ML estimates (not calculations).

ML-r2SCAN+rVV10 gives Na₃Sr₂AgI₈ (Cmmm, #65) an estimated lowest direct bandgap of 3.68 eV.

ML-r2SCAN+U+rVV10 gives Mn₄Zn₃Ga₂Cl₂₀ (Pc, #7) an estimated lowest direct bandgap of 3.65 eV.

ML-r2SCAN gives NiSc₂HfS₆ (P6₃, #173) an estimated lowest direct bandgap of 1.23 eV.

ML-HSE06 predicts that B₂Te₂O₉ (R3̄, #148) has an estimated lowest direct bandgap of 4.46 eV.

ML-HSE06 predicts that HgAl₂Te₄ (I4̄, #82) has an estimated lowest direct bandgap of 1.96 eV.

ML-HSE06 gives Rb₂Li₂OCl₂ (I4/mmm, #139) an estimated lowest direct bandgap of 4.32 eV.

ML-r2SCAN+rVV10 gives KPbYCl6 (P-31c) an estimated lowest direct bandgap of 4.96 eV.

ML-r2SCAN gives YNbO₄ (C2/m, #12) an estimated lowest direct bandgap of 4.05 eV.

ML-HSE06 gives LiFeMgH6 (P63) an estimated lowest direct bandgap of 3.36 eV.

ML-HSE06 gives BaPuTa₂O₈ (C2/m, #12) an estimated lowest direct bandgap of 3.59 eV.

ML-r2SCAN+rVV10 predicts that Rb₅BrI₄ (I4/mmm, #139) has an estimated lowest direct bandgap of 4.41 eV.

ML-HSE06 predicts that Na2Li4VSbS8 (P-42m) has an estimated lowest direct bandgap of 2.73 eV.

ML-HSE06 predicts that Rb₄TiTl₄GeO₈ (P1̄, #2) has an estimated lowest direct bandgap of 3.16 eV.

ML-r2SCAN predicts that InAsO₄ (P2₁/c, #14) has an estimated lowest direct bandgap of 2.55 eV.

ML-r2SCAN predicts that CaO₂ (Cmce, #64) has an estimated lowest direct bandgap of 3.75 eV.

ML-HSE06 predicts that HgRb₂O₄ (Fd3̄m, #227) has an estimated lowest direct bandgap of 2.29 eV.

ML-HSE06 predicts that Mg2Fe10Pb3F60 (C2/m) has an estimated lowest direct bandgap of 2.38 eV.

ML-r2SCAN+rVV10 gives Na₂₄Er₇SbBr₄₈ (P1̄, #2) (remark: 4f levels left out) an estimated lowest direct bandgap of 3.56 eV.

ML-HSE06 gives RbVGa₁₀O₁₆F₄ (Pna2₁, #33) an estimated lowest direct bandgap of 4.52 eV.

ML-HSE06 gives Nb3AsP2O12 (Pnma) an estimated lowest direct bandgap of 3.58 eV.

ML-r2SCAN gives AgCdAlTe₃ (C222₁, #20) an estimated lowest direct bandgap of 1.39 eV.

ML-HSE06 predicts that Na₃Fe₄O₈ (P1̄, #2) has an estimated lowest direct bandgap of 1.84 eV.

ML-r2SCAN predicts that RbCsMgF₄ (I4mm, #107) has an estimated lowest direct bandgap of 7.23 eV.

ML-HSE06 predicts that Cd₄Zn₄TeS₇ (P1, #1) has an estimated lowest direct bandgap of 2.30 eV.